At the ML-DFT (r2SCAN) level, Y12SiGeMo4 in P-3 shows a bandwidth of hyperbolic dispersion of 0.000 eV.
At the ML-DFT (r2SCAN) level, the Ca-Mg-Co-In compound CaMgCoIn₂ in Imm2 shows a bandwidth of hyperbolic dispersion of 0.000 eV.
According to ML-DFT (r2SCAN), the Pd-V-Pt compound Pd₂VPt₅ in Ibam has a bandwidth of hyperbolic dispersion of 0.000 eV.
According to ML-DFT (r2SCAN), Sr₂Cu₃SiSm₄ in P4̄m2 has a bandwidth of hyperbolic dispersion of 0.000 eV.
According to ML-DFT (r2SCAN), the barium ruthenium boride BaRuB₄ in Imm2 has a bandwidth of hyperbolic dispersion of 0.000 eV.
According to ML-DFT (r2SCAN), the thorium indium silicide Th₂InSi₂ in P4/mbm has a bandwidth of hyperbolic dispersion of 0.000 eV.
According to ML-DFT (r2SCAN), Hf₂Ag₆TePd₆O in P1 has a bandwidth of hyperbolic dispersion of 0.000 eV.
At the ML-DFT (r2SCAN) level, the strontium silicide SrSi in Cmcm shows a bandwidth of hyperbolic dispersion of 0.000 eV.